Approximate values from a learned model for materials that may not exist (not simulated directly).

Calculations on interstitial Te in Sn2O3 (R-3) with an ML model of the study of a defect (r²SCAN+rVV10, against HSE06's band edges) (remark: further charges may be stable) yield a formation energy of the defect with the Fermi level at mid-gap, under growth conditions that favour it of 2.68 eV. With an ML model of the study of a defect (r²SCAN, against HSE06's band edges), we obtain for Cl on N's site in WN2 (P-6m2) (remark: further charges may be stable) a formation energy of the defect with the Fermi level at mid-gap, under growth conditions that favour it of 7.16 eV. With an ML model of the study of a defect (r²SCAN, against HSE06's band edges), we obtain for interstitial H in Si2BAs (I-42d) (remark: further charges may be stable) a formation energy of the defect with the Fermi level at mid-gap, under growth conditions that favour it of 1.72 eV. With an ML model of the study of a defect (r²SCAN, against HSE06's band edges), we obtain for Fe on La's site in LaAg5F8 (I-4m2) (remark: further charges may be stable) a formation energy of the defect with the Fermi level at mid-gap, under growth conditions that favour it of 0.78 eV. Calculations on a native tin interstitial (Sn<sub>i</sub>) in Ag<sub>3</sub>SnF<sub>7</sub> (Cm, No. 8) (Δμ at the growth limit of lowest defect ΔH<sub>f</sub>) with ML-r²SCAN with HSE06 band edges (remark: further charges may be stable) yield a ΔH<sub>f</sub> (E<sub>F</sub> = E<sub>VBM</sub> + E<sub>g</sub>/2) of 2.00 eV. With an ML model of the study of a defect (r²SCAN, against HSE06's band edges), we obtain for substitutional technetium on the germanium site (Tc<sub>Ge</sub>) in Ba<sub>5</sub>Ge<sub>2</sub>N<sub>6</sub> (C2/c, No. 15) (remark: further charges may be stable) a formation energy of the defect with the Fermi level at mid-gap, under growth conditions that favour it of 0.16 eV. Calculations on substitutional strontium on the rubidium site (Sr<sub>Rb</sub>) in CsRbCdI<sub>4</sub> (P2<sub>1</sub>/m, No. 11) (Δμ at the growth limit of lowest defect ΔH<sub>f</sub>) with ML-r²SCAN+rVV10 with HSE06 band edges (remark: further charges may be stable) yield a ΔH<sub>f</sub> (E<sub>F</sub> = E<sub>VBM</sub> + E<sub>g</sub>/2) of 0.41 eV. With ML-r²SCAN with HSE06 band edges, we obtain for substitutional gadolinium on the lanthanum site (Gd<sub>La</sub>) in LaGaO<sub>3</sub> (Cmc2<sub>1</sub>, No. 36) (Δμ at the growth limit of lowest defect ΔH<sub>f</sub>) (remark: further charges may be stable) a ΔH<sub>f</sub> (E<sub>F</sub> = E<sub>VBM</sub> + E<sub>g</sub>/2) of 0.02 eV. Calculations on a strontium-site vacancy (V<sub>Sr</sub>) in Ba<sub>3</sub>SrCa<sub>2</sub>Te<sub>6</sub> (C2/m, No. 12) (Δμ at the growth limit of lowest defect ΔH<sub>f</sub>) with ML-r²SCAN+rVV10 with HSE06 band edges (remark: further charges may be stable) yield a ΔH<sub>f</sub> (E<sub>F</sub> = E<sub>VBM</sub> + E<sub>g</sub>/2) of 1.25 eV. Calculations on substitutional antimony on the tin site (Sb<sub>Sn</sub>) in Ba<sub>3</sub>Sn<sub>2</sub> (P4<sub>3</sub>2<sub>1</sub>2, No. 96) (Δμ at the growth limit of lowest defect ΔH<sub>f</sub>) with ML-r²SCAN with HSE06 band edges (remark: further charges may be stable) yield a ΔH<sub>f</sub> (E<sub>F</sub> = E<sub>VBM</sub> + E<sub>g</sub>/2) of 0.47 eV. Calculations on a sulfur-site vacancy (V<sub>S</sub>) in BiAlS<sub>3</sub> (Pm, No. 6) (Δμ at the growth limit of lowest defect ΔH<sub>f</sub>) with ML-r²SCAN+rVV10 with HSE06 band edges (remark: further charges may be stable) yield a ΔH<sub>f</sub> (E<sub>F</sub> = E<sub>VBM</sub> + E<sub>g</sub>/2) of 0.89 eV. With an ML model of the study of a defect (r²SCAN, against HSE06's band edges), we obtain for a cadmium interstitial defect (Cd<sub>i</sub>) in zircon (ZrSiO<sub>4</sub>) (remark: further charges may be stable) a formation energy of the defect with the Fermi level at mid-gap, under growth conditions that favour it of 4.42 eV. Calculations on a native barium interstitial (Ba<sub>i</sub>) in BaBi<sub>2</sub>O<sub>4</sub> (Cmcm, No. 63) (Δμ at the growth limit of lowest defect ΔH<sub>f</sub>) with ML-r²SCAN with HSE06 band edges (remark: further charges may be stable) yield a ΔH<sub>f</sub> (E<sub>F</sub> = E<sub>VBM</sub> + E<sub>g</sub>/2) of 4.20 eV. With ML-r²SCAN with HSE06 band edges, we obtain for substitutional antimony on the carbon site (Sb<sub>C</sub>) in BaSiC<sub>2</sub> (P4<sub>1</sub>22, No. 91) (Δμ at the growth limit of lowest defect ΔH<sub>f</sub>) (remark: further charges may be stable) a ΔH<sub>f</sub> (E<sub>F</sub> = E<sub>VBM</sub> + E<sub>g</sub>/2) of 3.39 eV. Calculations on substitutional antimony on the sulfur site (Sb<sub>S</sub>) in MgCd<sub>3</sub>S<sub>4</sub> (P-43m, No. 215) with an ML model of the study of a defect (r²SCAN+rVV10, against HSE06's band edges) (remark: further charges may be stable) yield a formation energy of the defect with the Fermi level at mid-gap, under growth conditions that favour it of 1.80 eV. Calculations on Ag on Ge's site in Ge3Si13 (P1) (in the growth that favours it most) with ML-r²SCAN with HSE06 band edges (remark: further charges may be stable) yield a ΔH<sub>f</sub> (E<sub>F</sub> = E<sub>VBM</sub> + E<sub>g</sub>/2) of 2.43 eV.